{"formula": "Li2ThN2", "sg": "P-3m1", "case": "(01-12) surface", "xc": "ML-r2SCAN meta-GGA", "ionization potential [eV]": 3.0}